Estimates for ideal, clean interfaces

Fm-3m Au(111) on Fm-3m ZrB12(100); surrogate r²SCAN+rVV10; work of interfacial separation 2.38 J m⁻²
Pt2Si(101) grown on MgAu(111); surrogate r²SCAN+rVV10; work of interfacial separation 2.3 J m⁻²
Ni(100) grown on AgAlO2(11-20); surrogate r²SCAN+rVV10 (remark: this method failed a lab check: work of separation); work of interfacial separation 1.74 J m⁻²
Fm-3m TaC(100) on P21 HfZrO4(001) [ferroelectric hafnia (100)]; surrogate r²SCAN+rVV10 (remark: this method failed a lab check: work of separation); work of interfacial separation 2.06 J m⁻²